Surrogate-model predictions

Q: What does surrogate HSE06 give for a P vacancy beside a W_In substitution in zinc-blende InP?
A: The binding energy (attraction positive) for W_In(0) + v_P(-1) → W_In–v_P(-1) is 1.25 eV.

Task: estimate the ML-estimated HSE06 result for one Ti atom in place of a host Ge atom and As on the O sublattice side by side in rutile GeO2 (P42/mnm).
Answer: binding energy (positive if they attract) (between neutral defects) -0.08 eV

Task: estimate the ML-HSE06 result for K at an interstitial site in the first coordination shell of the Li_i defect in wurtzite ZnO.
Answer: binding energy at E_F = the conduction band's bottom -0.33 eV

Task: estimate the ML-estimated HSE06 result for the C_Zr-W_Zr complex in HfZrO4 (Pc) (an ordered alloy).
Answer: neutral-state association energy 0.48 eV

Q: What does ML-HSE06 give for the Sb-on-Al substitution and the Li interstitial side by side in zinc-blende AlAs (remark: shallow levels aren't counted)?
A: The energy of the +1/-1 transition above the valence band top is 2.03 eV.

Task: estimate the ML-predicted HSE06 result for interstitial O and the Na-on-Si substitution side by side in Si2N2O (Cmc21) (remark: shallow levels aren't counted).
Answer: energy of the -1/-2 transition above the valence band top 2.62 eV

Task: estimate the ML-HSE06 result for the nearest-neighbour configuration of an extra Co atom between lattice sites and a single Cr interstitial in anatase (TiO2).
Answer: binding energy (positive if they attract) (between neutral defects) 0.3 eV

Task: estimate the ML-predicted HSE06 result for Mn on the Al sublattice next to the Fe_i defect in wurtzite AlN (P63mc).
Answer: binding energy associated with Mn_Al(0) + Fe_i(+1) → Mn_Al–Fe_i(+1) 0.97 eV